Surrogate-model predictions

With ML-predicted r2SCAN+rVV10, we obtain for hexagonal YGa2(0001) deposited on cubic YN(100) (remark: this method failed a lab check: work of separation) a work of separation per unit area of 1.49 J m⁻².

Calculations on defect chalcopyrite ZnIn2Se4(100) deposited on B1 MgO(100) with ML-predicted r2SCAN+rVV10 yield a work of separation per unit area of 0.19 J m⁻².

Calculations on CaCu5-type YCo5(0001) deposited on orthorhombic VB(111) with ML-predicted r2SCAN+rVV10 yield a work of separation per unit area of 4.91 J m⁻².

With ML-predicted r2SCAN+rVV10, we obtain for tetragonal Nb5Te4(110) deposited on trigonal CaMg2Bi2(10-11) (remark: this method failed a lab check: work of separation) a work of separation per unit area of 0.49 J m⁻².

Calculations on Pm-3m TbZn(110) on Imma Zn2SnO4(010) [spinel (110)] with ML-predicted r2SCAN+rVV10 (remark: this method failed a lab check: work of separation) yield a work of separation per unit area of 3.96 J m⁻².

With ML-predicted r2SCAN+rVV10, we obtain for face-centered cubic Pt(100) deposited on TiO2(112) (I4_1/amd) (remark: this method failed a lab check: work of separation) a work of separation per unit area of 1.16 J m⁻².

With ML-predicted r2SCAN+rVV10, we obtain for I4/mmm NbGa3(101) on F-43m CdSe(110) (remark: this method failed a lab check: work of separation) a work of separation per unit area of 1.31 J m⁻².

Calculations on full-Heusler Co2FeAl(100) deposited on Cu3Au-type HfIr3(111) with ML-predicted r2SCAN+rVV10 yield a work of separation per unit area of 4.53 J m⁻².

Calculations on Ni(111) on In2O3(01−12) (corundum structure) with ML-predicted r2SCAN+rVV10 (remark: this method failed a lab check: a work of adhesion's change between two substrates) yield an interface separation energy of 2.13 J m⁻².

With ML-predicted r2SCAN+rVV10, we obtain for Pa-3 PdSb2(100) on P63/mmc LiO(10-12) (remark: this method failed a lab check: work of separation) a work of separation per unit area of 1.07 J m⁻².

With ML-predicted r2SCAN+rVV10, we obtain for fluorite-type PtIn2(110) deposited on rhombohedral CsICl2(01-12) (remark: this method failed a lab check: work of separation) a work of separation per unit area of 0.62 J m⁻².

Calculations on cubic LaZn(110) deposited on hexagonal Hf(10-10) with ML-predicted r2SCAN+rVV10 yield a work of separation per unit area of 2.72 J m⁻².

With ML-predicted r2SCAN+rVV10, we obtain for BeAl2O4(101) covered by Sn(100) (remark: this method failed a lab check: a work of adhesion's change between two substrates) an interface separation energy of 0.65 J m⁻².

With ML-predicted r2SCAN+rVV10, we obtain for cubic Fe(100) deposited on stannite-type Cu2CdSnTe4(001) (remark: this method failed a lab check: work of separation) a work of separation per unit area of 2.03 J m⁻².

Calculations on Pm-3m TiRe(100) on Fm-3m Li3Sb(100) with ML-predicted r2SCAN+rVV10 (remark: this method failed a lab check: work of separation) yield a work of separation per unit area of 2.32 J m⁻².

With ML-predicted r2SCAN+rVV10, we obtain for tetragonal CuInS2(110) deposited on orthorhombic Ca3GeO(121) a work of separation per unit area of 1.51 J m⁻².